Surrogate-model predictions

{"formula": "cubic scandium monosulfide (100)/anti-ThCr2Si2-type Gd2BiO2(101)", "xc": "ML-estimated r2SCAN+rVV10", "W_sep [J/m^2]": 1.11}
{"formula": "Pnnm CaCl2(010) on I4/mmm Ba2PbO4(001)", "xc": "ML-estimated r2SCAN+rVV10", "W_sep [J/m^2]": 0.41}
{"formula": "tantalum nitride (11-20) (P-6m2)/monoclinic tantalum pentoxide (100)", "xc": "ML-estimated r2SCAN+rVV10", "remark": "this method failed a lab check: work of separation", "W_sep [J/m^2]": 2.93}
{"formula": "cubic yttrium dihydride (111)/tetragonal niobium phosphide (101)", "xc": "ML-estimated r2SCAN+rVV10", "W_sep [J/m^2]": 2.54}
{"formula": "orthorhombic molybdenum diphosphide (111)/chalcopyrite-type CuPN2(100)", "xc": "ML-estimated r2SCAN+rVV10", "remark": "this method failed a lab check: work of separation", "W_sep [J/m^2]": 2}
{"formula": "P-4m2 AlInAs2(100) [zincblende (110)] on Pm-3m CsAu(110)", "xc": "ML-estimated r2SCAN+rVV10", "W_sep [J/m^2]": 0.75}
{"formula": "Cmmm Nb5B6(010) on P6/mmm LaGa2(10-11)", "xc": "ML-estimated r2SCAN+rVV10", "W_sep [J/m^2]": 2.97}
{"formula": "cubic lead titanate (110)/cubic silver bromide (100)", "xc": "ML-estimated r2SCAN+rVV10", "W_sep [J/m^2]": 0.48}
{"formula": "cubic YbHg(111)/trigonal hafnium ditelluride (0001)", "xc": "ML-estimated r2SCAN+rVV10", "W_sep [J/m^2]": 1.16}
{"formula": "I4/mmm TiH2(101) on P6/mmm LaCu2(10-10)", "xc": "ML-estimated r2SCAN+rVV10", "W_sep [J/m^2]": 1.85}
{"formula": "CsCl-type TmTl(110)/hexagonal cadmium selenide (10-10)", "xc": "ML-estimated r2SCAN+rVV10", "remark": "this method failed a lab check: work of separation", "W_sep [J/m^2]": 1.22}
{"formula": "orthorhombic yttrium monosilicide (111)/monoclinic magnesium molybdate (110)", "xc": "ML-estimated r2SCAN+rVV10", "remark": "this method failed a lab check: work of separation", "W_sep [J/m^2]": 0.81}
{"formula": "α2-Ti3Al(0001)/MAX-phase Ti2AlN(0001)", "xc": "ML-estimated r2SCAN+rVV10", "W_sep [J/m^2]": 4.88}
{"formula": "rock-salt gadolinium antimonide (100)/cubic cobalt monosilicide (111)", "xc": "ML-estimated r2SCAN+rVV10", "W_sep [J/m^2]": 2.21}
{"formula": "orthorhombic Fe3Al2Si4(010)/cubic iron(111)", "xc": "ML-estimated r2SCAN+rVV10", "W_sep [J/m^2]": 4.43}
{"formula": "fcc palladium(110)/CsCl-type NdZn(110)", "xc": "ML-estimated r2SCAN+rVV10", "W_sep [J/m^2]": 3.89}